* CaSc2S4 (space group P4/ncc), neutral missing sulfur atom (v_S), S-rich: ML-r2SCAN defect formation energy 3.8 eV
* Ti4BC2 (space group Cmcm), neutral C vacancy, C-rich: ML-r2SCAN defect formation energy 2.4 eV
* CuCd2GaS4 (space group I-4), neutral missing sulfur atom (v_S), S-rich: ML-r2SCAN+rVV10 defect formation energy 2.9 eV
* AgZn3InS5 (space group C222_1), neutral missing zinc atom (v_Zn), Zn-rich: ML-r2SCAN defect formation energy 3.8 eV
* TiRu (space group Pm-3m), neutral Ti vacancy, Ti-rich: ML-r2SCAN defect formation energy 4.1 eV
* Zr3TaC4 (space group R-3m), neutral missing carbon atom (v_C), C-rich: ML-r2SCAN defect formation energy 0.7 eV
* GaCr5Se8 (space group C2/m), neutral missing selenium atom (v_Se), Se-rich: ML-r2SCAN defect formation energy 2.5 eV
* Ag3Sn2Mn3P6 (space group I-43m), neutral missing silver atom (v_Ag), Ag-rich: ML-r2SCAN defect formation energy 0.6 eV
* Pt11Nb4O16 (space group P-1), neutral missing oxygen atom (v_O), O-rich: ML-r2SCAN defect formation energy 3.4 eV
* TaNbSe (space group P4/nmm), neutral Se vacancy, Se-rich: ML-r2SCAN+D4 defect formation energy 3.2 eV
* CdIn2S4 (space group I-4), neutral missing sulfur atom (v_S), S-rich: ML-r2SCAN+rVV10 defect formation energy 2.3 eV
* Ni3RhPt2 (space group P4/mmm), neutral missing nickel atom (v_Ni), Ni-rich: ML-r2SCAN defect formation energy 1.3 eV
* K4Ni5O10 (space group P-1), neutral missing potassium atom (v_K), K-rich: ML-r2SCAN+U defect formation energy 3.4 eV
* Ca5TlGa2GeSe8 (space group C222), neutral Se vacancy, Se-rich: ML-r2SCAN defect formation energy 2.8 eV
* Ir2CuZn4 (space group R-3m), neutral missing copper atom (v_Cu), Cu-rich: ML-r2SCAN defect formation energy 0.6 eV
* RhFe2Ti4 (space group Immm), neutral missing titanium atom (v_Ti), Ti-rich: ML-r2SCAN defect formation energy 2.4 eV
* Sc6Ru5Zn (space group Immm), neutral missing scandium atom (v_Sc), Sc-rich: ML-r2SCAN defect formation energy 3.7 eV
* ZrPbO4 (space group P2_1), neutral missing oxygen atom (v_O), O-rich: ML-r2SCAN defect formation energy 1.8 eV
* AgKHgSnTe4 (space group I-4), neutral missing tellurium atom (v_Te), Te-rich: ML-r2SCAN+rVV10 defect formation energy 1.3 eV
* MoNbSi (space group Pnma), neutral missing niobium atom (v_Nb), Nb-rich: ML-r2SCAN defect formation energy 2.6 eV
* Hf5Sn2N3 (space group R-3m), neutral missing hafnium atom (v_Hf), Hf-rich: ML-r2SCAN defect formation energy 1.5 eV
* La2PdGe2 (space group I4_1/amd), neutral missing lanthanum atom (v_La), La-rich: ML-r2SCAN defect formation energy 3.7 eV
* GaHf2O4 (space group Pm), neutral O vacancy, O-rich: ML-r2SCAN defect formation energy 6.1 eV
* K3LiPb3O8 (space group R-3m), neutral Li vacancy, Li-rich: ML-r2SCAN defect formation energy 4.9 eV
* CuZnFe4O8 (space group R3m), neutral missing oxygen atom (v_O), O-rich: ML-r2SCAN defect formation energy 3.1 eV
* MgMoO4 (space group C2/m), neutral missing oxygen atom (v_O), O-rich: ML-r2SCAN defect formation energy 4.7 eV
* Bi2As2O5S (space group P-1), neutral missing bismuth atom (v_Bi), Bi-rich: ML-r2SCAN defect formation energy 3.7 eV
* Ba3Ca2As2S2 (space group R-3m), neutral S vacancy, S-rich: ML-r2SCAN+rVV10 defect formation energy 5.3 eV
* Co19Al17Ge25 (space group I-4m2), neutral missing cobalt atom (v_Co), Co-rich: ML-r2SCAN defect formation energy 0.1 eV
* NaGeB3O7 (space group Pna2_1), neutral missing sodium atom (v_Na), Na-rich: ML-r2SCAN defect formation energy 5.9 eV
* Sr4Hf3TiS12 (space group P-1), neutral S vacancy, S-rich: ML-r2SCAN defect formation energy 2.5 eV
* C15H13ClO5 (space group P-1), neutral missing carbon atom (v_C), C-rich: ML-r2SCAN defect formation energy 0.3 eV